Machine-learning estimates, not calculations

F-43m GaAs(111)A on P63/mmc CaIn2P2(0001)
functional: estimated r²SCAN+rVV10
work of interfacial separation: 1.32 J m⁻²

aluminum phosphide (110) (F-43m) with a TiW(111) (Fd-3m) [bcc (111)] overlayer
functional: estimated r²SCAN+rVV10
remark: this method failed a lab check: work of separation
work of interfacial separation: 3.14 J m⁻²

indium monoselenide (0001) (R3m) with a palladium monotelluride (0001) (P63/mmc) overlayer
functional: estimated r²SCAN+rVV10
remark: this method failed a lab check: work of separation
work of interfacial separation: 0.86 J m⁻²

lanthanum niobate (110) (C2/c) with a lead(100) (Fm-3m) overlayer
functional: estimated r²SCAN+rVV10
remark: this method failed a lab check: work of separation
work of interfacial separation: 0.49 J m⁻²

I4/mcm Mo5Ge3(100) on Cmcm Ca3VN3(100)
functional: estimated r²SCAN+rVV10
remark: this method failed a lab check: work of separation
work of interfacial separation: 2.76 J m⁻²

I41/amd Zr9S2(001) on P4/mmm K2PtCl4(001)
functional: estimated r²SCAN+rVV10
remark: this method failed a lab check: work of separation
work of interfacial separation: 1.57 J m⁻²

MgAl2Se4(0001) (R-3m) with a tungsten carbide (10-10) (P-6m2) overlayer
functional: estimated r²SCAN+rVV10
remark: this method failed a lab check: work of separation
work of interfacial separation: 0.5 J m⁻²

titanium(0001)–dimolybdenum carbide (111) interface
functional: estimated r²SCAN+rVV10
remark: this method has passed no lab check, and failed one on pairs that react
work of separation (WoS): 4.9 J m⁻²

NbRu(101) (P4/mmm) with a LaMg2(100) (Fd-3m) overlayer
functional: estimated r²SCAN+rVV10
work of interfacial separation: 2.83 J m⁻²

Ti8C5(01-12) (R-3m) with a samarium(0001) (P63/mmc) overlayer
functional: estimated r²SCAN+rVV10
work of interfacial separation: 2.57 J m⁻²

calcium cyanamide (01-12) (R-3m) with a boron nitride (100) (F-43m) overlayer
functional: estimated r²SCAN+rVV10
work of interfacial separation: 1.81 J m⁻²

P-6m2 ZrTe(11-20) on Pm-3m Ca3SnO(110)
functional: estimated r²SCAN+rVV10
remark: this method failed a lab check: work of separation
work of interfacial separation: 1.37 J m⁻²

tungsten(110)–dimolybdenum nitride (001) interface
functional: estimated r²SCAN+rVV10
remark: this method has passed no lab check, and failed one on pairs that react
work of separation (WoS): 4.49 J m⁻²

Fd-3m PrPt2(110) on Pnna SnWO4(010)
functional: estimated r²SCAN+rVV10
remark: this method failed a lab check: work of separation
work of interfacial separation: 1.96 J m⁻²

lithium iodide (100) (Fm-3m) with a Nb3Pt(100) (Pm-3n) overlayer
functional: estimated r²SCAN+rVV10
remark: this method failed a lab check: work of separation
work of interfacial separation: 0.89 J m⁻²

thorium(100) (Fm-3m) with a V3Sn(100) (Pm-3n) overlayer
functional: estimated r²SCAN+rVV10
work of interfacial separation: 3.07 J m⁻²

rhodium(111)–tungsten disilicide (001) interface
functional: estimated r²SCAN+rVV10
remark: this method has passed no lab check, and failed one on pairs that react
work of separation (WoS): 5.09 J m⁻²

lithium(110) (Im-3m) with a titanium disilicide (001) (Cmcm) overlayer
functional: estimated r²SCAN+rVV10
work of interfacial separation: 1.85 J m⁻²

gold(I) iodide (001) (P42/ncm) with a LaGa2(0001) (P6/mmm) overlayer
functional: estimated r²SCAN+rVV10
remark: this method failed a lab check: work of separation
work of interfacial separation: 2.33 J m⁻²

hafnium diboride (11-20) (P6/mmm) with a chromium(100) (Im-3m) overlayer
functional: estimated r²SCAN+rVV10
work of interfacial separation: 4.23 J m⁻²

tungsten diboride (0001) (P63/mmc) with an antimony(0001) (R-3m) overlayer
functional: estimated r²SCAN+rVV10
work of interfacial separation: 2.29 J m⁻²

SrSn(001) (Cmcm) with a ruthenium aluminide (110) (Pm-3m) overlayer
functional: estimated r²SCAN+rVV10
work of interfacial separation: 2.01 J m⁻²

potassium fluoride (100) (Fm-3m) with a potassium(111) (Im-3m) overlayer
functional: estimated r²SCAN+rVV10
remark: this method failed a lab check: work of separation
work of interfacial separation: 0.16 J m⁻²

MgTe2O5(010) (Pbcn) with a ditungsten carbide (101) (Pbcn) overlayer
functional: estimated r²SCAN+rVV10
remark: this method failed a lab check: work of separation
work of interfacial separation: 2.46 J m⁻²